Predictions of a model fitted to DFT for materials that may not exist (not simulated directly)

## YAg<sub>3</sub>Ni<sub>4</sub>O<sub>12</sub> (space group P4/nmm)
ML-r2SCAN+U results
ΔH<sub>f</sub>: -1.00 eV/atom

## W3V (space group Cm), V and W on each other's sites, charge: 0
ML-DFT-r2SCAN results
total energy change on exchanging the positions of two nearby atoms: -0.14 eV

## Pd6Zn5Si (space group Immm)
ML-DFT-r2SCAN results
predicted band-gap energy: 0.00 eV

## amorphous As<sub>15</sub>Ge<sub>24</sub>Sb<sub>6</sub>Te<sub>55</sub>
ML-DFT-r2SCAN results
remark: a learned potential made the glass
static relative permittivity ε<sub>r</sub>: 26.8